# Learned estimates of DFT results (not first-principles results)

HgRbTe (No. 194), (11-24) face by ML-r2SCAN → ionization energy 4.10 eV
ReCrLi4O6 (No. 5) by ML-HSE06, on the structure from r²SCAN+U → electronic permittivity 4.56
Ge2SiSe6 (C2/c), (131) surface by ML-r²SCAN+rVV10 → ionization energy 5.77 eV
IrO2 on a GaSb(001) substrate by ML-r2SCAN → interface energy -2.11 J/m²